Estimates, from a fitted model

Columns: ML-estimated static dielectric constant; ML-estimated band gap energy [eV]; ML-estimated bulk modulus [GPa]; ML-estimated total thermal conductivity [W/(m K)]
SrMn0.16Fe1.84As2, 21.9 0.24 64 2.3
LiTiLuO4, 21.1 3.95 126 2.4
PbTi0.2Sn0.8O3, 131 3.46 106 1.8
AsCl5 (arsenic(V) chloride), 4.60 3.05 7.6 1.3
CdI, 14.7 2.48 20.0 0.74
Rb3Ti5As7O29, 14.5 3.16 60 2.4
Ba1.6Sr0.4YTaCe0.016O6.032, 34.0 4.54 147 2.4
InS4Ta, 24.8 1.53 42.9 2.0
Ca5Ta2Nb2O15, 34.0 4.01 136 1.5
Al2Eu3In2P10Zn6, 16.8 1.11 66 2.3
GaLa0.2O3Pr0.8, 23.9 4.54 172 3.2
SrAlBO4, 7.0 6.59 90 2.9
BrH4KO2, 5.9 5.75 16.2 1.3
Ba5Nb2O15Sb2, 24.0 3.70 109 1.5
Sm0.3Pr0.7O5.87, 9.1 2.65 35.0 1.2
C2MnNi2O7 [No. 113], 8.1 3.99 118 3.7